| Crystal | Symmetry | Functional | Remark | Result |
|---|---|---|---|---|
| iodine in aluminum at 650 K | - | ML-DFT (r2SCAN) | - | GB segregation free energy -1.78 eV |
| hexagonal C(0001)/wurtz-stannite AgCd2GaS4(100) | - | ML-r2SCAN+rVV10 | this method failed a lab check | interfacial work of separation 0.24 J/m^2 |
| Si0.114B0.886:H glass (21 at.% H, 1.876 g/cm3) | - | ML-r2SCAN+rVV10 | a learned potential made the glass | Young's modulus of elasticity 145 GPa |
| (21-2) Ba2GeTe4 surface | P2_1/m | ML-r2SCAN+rVV10 | - | surface energy γ 0.36 J/m^2 |